Machine-learning estimates, not calculations

- Ba3SnO(100) grown on IrO2(101): ML-estimated r²SCAN+rVV10 work of separation 2.46 J/m²
- Pt2Ge(10-10) grown on Sr2Ru3O10(100): ML-estimated r²SCAN+rVV10 work of separation 1.44 J/m²
- YGe(010) grown on ThN(111): ML-estimated r²SCAN+rVV10 work of separation 2.24 J/m²
- Pd2Ge(10-10) grown on TiRu(100): ML-estimated r²SCAN+rVV10 work of separation 4.24 J/m²
- P4/mmm NbIr(110) on P6/mmm Li3N(11-20): ML-estimated r²SCAN+rVV10 (remark: this method failed a lab check: work of separation) work of separation 3.13 J/m²
- Pm-3m PaIr3(100) on F-43m InAs(110): ML-estimated r²SCAN+rVV10 (remark: this method failed a lab check: work of separation) work of separation 2.95 J/m²
- FePd(001) grown on tetragonal YSi2(103): ML-estimated r²SCAN+rVV10 work of separation 4.09 J/m²
- R-3 CaSnO3(0001) on P-3m1 CaMg2Bi2(0001): ML-estimated r²SCAN+rVV10 work of separation 1.11 J/m²
- SrCaSn(001) grown on orthorhombic CsPbBr3(010): ML-estimated r²SCAN+rVV10 work of separation 1.1 J/m²
- Mg2Si(110) grown on AlSb(110): ML-estimated r²SCAN+rVV10 work of separation 1.67 J/m²
- Li(110)/Zr-terminated SrZrO3(010): ML-estimated r²SCAN+rVV10 (remark: this method failed a lab check: a work of adhesion's change between two substrates) work of separation 1.07 J/m²
- Pm-3m ZrRu(100) on Fddd Ag2SO4(011): ML-estimated r²SCAN+rVV10 (remark: this method failed a lab check: work of separation) work of separation 2.93 J/m²
- HfN(100) grown on Ca3BiN(110): ML-estimated r²SCAN+rVV10 (remark: this method failed a lab check: work of separation) work of separation 0.63 J/m²
- TaIr3(111) grown on HfS2(0001): ML-estimated r²SCAN+rVV10 (remark: this method failed a lab check: work of separation) work of separation 1.26 J/m²
- Rh2P(100) grown on TiAlN2(110) [rock salt (100)]: ML-estimated r²SCAN+rVV10 work of separation 3.31 J/m²
- Th(111) grown on SnO2(100): ML-estimated r²SCAN+rVV10 (remark: this method failed a lab check: work of separation) work of separation 5 J/m²
- SrAu2O4(110) grown on K2S(111): ML-estimated r²SCAN+rVV10 work of separation 1.28 J/m²
- ScGe(001) grown on rhombohedral LaAlO3(11-20): ML-estimated r²SCAN+rVV10 (remark: this method failed a lab check: work of separation) work of separation 1.65 J/m²
- Au(111) on Ti2N(111) (anti-rutile structure): ML-estimated r²SCAN+rVV10 (remark: this method has passed no lab check, and failed one on pairs that react) work of separation 2.59 J/m²
- NbIr(101) grown on Sb2Te2Se(0001): ML-estimated r²SCAN+rVV10 (remark: this method failed a lab check: work of separation) work of separation 1.26 J/m²
- hexagonal CdS(10-10) grown on CaCd2Sb2(0001): ML-estimated r²SCAN+rVV10 work of separation 0.64 J/m²
- WN(0001) grown on MgPdF6(0001): ML-estimated r²SCAN+rVV10 (remark: this method failed a lab check: work of separation) work of separation 4.66 J/m²
- Co2FeSi(110) grown on Th3Sb4(110): ML-estimated r²SCAN+rVV10 (remark: this method failed a lab check: work of separation) work of separation 2.22 J/m²
- Pm-3m TbMg(110) on P63/m Nb3Te4(10-10): ML-estimated r²SCAN+rVV10 work of separation 1.88 J/m²
- Mn2Au(110) grown on FeNi3(100): ML-estimated r²SCAN+rVV10 work of separation 3.87 J/m²
- I4/mmm Mn3Ga(001) on R-3m SrCN2(01-12): ML-estimated r²SCAN+rVV10 (remark: this method failed a lab check: work of separation) work of separation 0.7 J/m²
- BiCuS2(001) grown on NaF(100): ML-estimated r²SCAN+rVV10 work of separation 0.26 J/m²
- P21/c Pb2O3(10-1) on I4/mcm KInTe2(110): ML-estimated r²SCAN+rVV10 work of separation 0.93 J/m²
- Ni3P(110) grown on KNO3(11-20): ML-estimated r²SCAN+rVV10 (remark: this method failed a lab check: work of separation) work of separation 0.63 J/m²
- Cu(110) grown on Bi12GeO20(110): ML-estimated r²SCAN+rVV10 (remark: this method failed a lab check: work of separation) work of separation 1.04 J/m²
- Pt(111)/N-terminated tungsten carbide-structured TaN(0001): ML-estimated r²SCAN+rVV10 (remark: this method has passed no lab check, and failed one on pairs that react) work of separation 2.45 J/m²
- BaAg2(011) grown on V(110): ML-estimated r²SCAN+rVV10 work of separation 1.96 J/m²